chromium (Im-3m), dilute Mn impurity / ML-r2SCAN / impurity solution energy relative to its pure element 0.26 eV
aluminum (Fm-3m), dilute Pd impurity / ML-r2SCAN / impurity solution energy relative to its pure element -1.48 eV